Machine-learning estimates for real and hypothetical materials (not simulated directly):

When Mn13Ge2I24 [P-1] is calculated with ML-r2SCAN+U+rVV10, the bulk modulus K is 19.0 GPa.

We ran ML-HSE06 + SOC on the junction between HgxZn1−xS (x = 0.5) and InxAl1−xP (x = 0.5625) on Ge(001) (remark: this method failed a lab check) and found that its conduction-band edge of In0.5625Al0.4375P above that of Hg0.5Zn0.5S is 0.97 eV.

We ran ML-r²SCAN on PdIrLa2C [P4/mmm] and found that its shear modulus G is 39.4 GPa.

When Fe3Cd3NpPu2O18 [P-31c] is calculated with ML-HSE, the predicted electronic band gap is 2.28 eV.

We ran ML-r²SCAN on the (0001) facet of HfBiSbO6 [P-31c] (from the bulk band edges) and found that its ionisation energy is 5.44 eV.

We ran ML-r2SCAN+rVV10 on K2GeW2 [Immm] and found that its formation enthalpy is 0.25 eV atom⁻¹.

When the (110) facet of RhCaCl3F2 [I4/mmm] (from the bulk band edges) is calculated with ML-HSE, the ionisation energy is 8.04 eV.

When In8TeS7 [R3m] is calculated with ML-r2SCAN+rVV10, the predicted electronic band gap is 1.02 eV.

When the CoSi(001) (FeSi structure)/Ir(111) interface is calculated with ML-r2SCAN+rVV10 (remark: this method failed a lab check), the work of interfacial separation per unit area is 4.32 J/m2.

We ran ML-r²SCAN on MoIr3 on SiGe(110) and found that its interface energy is 0.48 J/m2.

When the junction between InxGa1−xP (x = 0.3125) and GaAs0.75P0.125Sb0.125 on Si0.03125Ge0.96875(110) is calculated with ML-HSE06 + SOC (remark: this method failed a lab check), the valence-band edge of In0.3125Ga0.6875P above that of GaAs0.75P0.125Sb0.125 is -0.59 eV.

We ran ML-HSE on Al2HgTe4 [Amm2] and found that its predicted electronic band gap is 1.45 eV.

We ran ML-r²SCAN on VPt on 3C-SiC(001) and found that its interface energy is 1.59 J/m2.

We ran ML-GGA-PBEsol on Sn2NpK3Se6 [C2/m] and found that its formation enthalpy is -0.96 eV atom⁻¹.

We ran ML-r2SCAN+rVV10 on the (10-12) surface of SrZrNi2As2 [P63/mmc] and found that its surface formation energy is 1.34 J/m2.

We ran ML-r2SCAN+rVV10 with HSE06 band edges on the BaO-terminated BaZrO3(001) (cubic perovskite structure)/Os(0001) interface and found that its n-SBH is 2.42 eV.

When non-crystalline ZrLaSiON (22.6 at.% Zr, 11.1 at.% La, 6 at.% Si, 33.2 at.% O and 27.1 at.% N) is calculated with ML-r2SCAN with HSE06's shift (remark: a learned potential made the glass; this method failed a lab check), the predicted Tauc optical gap is 3.30 eV.

We ran ML-r²SCAN on a-W–Mo–Zr–Ti (44 at.% W, 37 at.% Mo, 11 at.% Zr and 8 at.% Ti) (remark: a learned potential made the glass) and found that its energy of formation from the elements is 0.31 eV atom⁻¹.

We ran an ML model of a learned potential on non-crystalline silicon lanthanum magnesium oxide (La/(Si+La+Mg) = 0.31, Mg/(Si+La+Mg) = 0.07) and found that its volumetric mass density is 3.71 g/cm^3.

We ran ML-r2SCANh on YbCsP2O7 [P2_1/c] and found that its formation enthalpy is -2.88 eV atom⁻¹.

When the (0001) surface of MgIn2C2 [P-3m1] (from the bulk band edges) is calculated with ML-r²SCAN, the ionisation energy is 3.92 eV.

When amorphous Zr51Co49 oxide is calculated with ML-r2SCAN+rVV10 (remark: a learned potential made the glass), the energy of formation from the elements is -2.87 eV atom⁻¹.

When In7Zn12SbTe24 [R3] is calculated with ML-r2SCAN+rVV10, the effective hole mass is 1.12 mₑ.

When the (110) facet of PtS2 [I-42d] is calculated with ML-r²SCAN, the ionisation energy is 6.01 eV.

We ran ML-HSE on Ge3Sb2As2Rh4PbO24 [P1] and found that its predicted electronic band gap is 1.53 eV.

We ran ML-r2SCAN+D3 on non-crystalline Ge–Sb–Se (10 at.% Ge, 4 at.% Sb and 86 at.% Se) (remark: a learned potential made the glass) and found that its form. energy is -0.01 eV atom⁻¹.

We ran ML-r2SCAN+U and HSE06 on CuSiO3 [Pmc2_1] and found that its static relative permittivity is 5.26.

When CdCa3Se4 [P-3m1] is calculated with ML-r²SCAN, the predicted electronic band gap is 2.11 eV.

When VMg14CaO16 [Pmmm] (at a temperature of 300 K) is calculated with ML-r2SCAN+U, the lattice thermal conductivity without isotope scattering is 21.9 W/m-K.

When Be on amorphous ZrO2 with 7 O/nm² between them is calculated with ML-r²SCAN (remark: a learned potential made the glass; this method failed a lab check), the effective metal work function is 3.64 eV.

We ran ML-HSE on MnCa2As2 [Cmc2_1] and found that its optical permittivity ε_opt is 8.2.

When bilayer CrCuP2Se6 is calculated with ML-r2SCAN+rVV10 (remark: this method failed a lab check), the separation work is 0.274 J/m2.